Surrogate-model predictions

bcc vanadium(111)/cubic magnesium stannide (111) / ML-estimated r²SCAN+rVV10 (remark: this method failed a lab check: work of separation) / work of separation: 2.18 J m-2
vanadium(110) on a molybdenum dioxide (−101) substrate / ML-estimated r²SCAN+rVV10 (remark: this method has passed no lab check, and failed one on pairs that react) / work of separation: 4.62 J m-2
orthorhombic Ru<sub>2</sub>Si(010)/α-CdP<sub>2</sub>(110) / ML-estimated r²SCAN+rVV10 (remark: this method failed a lab check: work of separation) / work of separation: 2.09 J m-2
ruthenium aluminide (110) on a WSi-terminated pentatungsten trisilicide (110) substrate / ML-estimated r²SCAN+rVV10 (remark: this method has passed no lab check, and failed one on pairs that react) / work of separation: 4.78 J m-2
Pnma NiSi(011) on P-3m1 BaMg2Bi2(10-11) / ML-estimated r²SCAN+rVV10 (remark: this method failed a lab check: work of separation) / work of separation: 1.14 J m-2
tetragonal copper gallium diselenide (101)/orthorhombic potassium cuprate(III) (110) / ML-estimated r²SCAN+rVV10 / work of separation: 0.35 J m-2
Pt(001) on C-ended Ti3AlC(111) (antiperovskite structure) / ML-estimated r²SCAN+rVV10 (remark: this method has passed no lab check, and failed one on pairs that react) / work of separation: 5.54 J m-2
P-6m2 WN(10-10) on Fd-3m Si(100) / ML-estimated r²SCAN+rVV10 (remark: this method failed a lab check: work of separation) / work of separation: 1.7 J m-2